None of the values below was calculated or measured; each is a machine-learned estimate of what the named method would yield. Some random noise has been added.

The pair binding energy for neutral pair from neutral constituents (> 0 is attractive) obtained with surrogate HSE06 for the complex formed by a Zr interstitial and an Al interstitial in zinc-blende SiGe (an ordered alloy) is about 0.8 eV.
Our surrogate r2SCAN estimate of the work of separation after relaxation for an interface holding a sheet density of 1.1e15 carbon atoms per cm² between Ag(001) and TiC(001) (remark: not checked against measurements) is 1.6 J m⁻².
For NiAl(110) on WB(110) with 2.7e14 nitrogen atoms per square centimetre where the two meet (remark: this method has passed no lab check, and failed one on pairs that react), the separation energy per unit area (after relaxation, impurity kept on the side that minimizes the energy) expected from surrogate r²SCAN+rVV10 is about 2.7 J m⁻².
In surrogate r2SCAN, the relaxed separation work (lower of the values for leaving the impurity on the film or on the substrate) associated with Ir(001) in contact with ZrSiO4(100) across an interface containing 5.1 atoms/nm² of sulfur (remark: not checked against measurements) is 0.1 J m⁻².
Entry for the ZrAg/Ge(001) heterointerface hosting an interstitial palladium atom (remark: an idealized interface): surrogate r2SCAN segregation energy = about -2.5 eV.
Within the surrogate r2SCAN approximation, the segregation energy (energy change on moving the dopant from inside the semiconductor to its most stable interface site) for an extra gold atom between lattice sites at the interface of Si(111) with an overlayer of Mo3Ge (A15) (remark: an idealized interface) takes the value about -2.43 eV.
When aluminum substituting for Si sitting between the YAs film and the Si(001) surface (remark: an idealized interface) is treated with surrogate r2SCAN, the segregation energy is -1.4 eV.
